Machine-learning estimates for materials that may not exist (not calculations)

When TbIn5Co5Cu2Pt18 (space group P1) is calculated with ML-DFT-r2SCAN, the imaginary part of the interband dielectric function at 5 eV is 6.79.

We ran ML-r2SCAN+rVV10 on PbS2 (space group I4/mcm) and found that its imaginary part of the interband dielectric function at 5 eV is 9.7.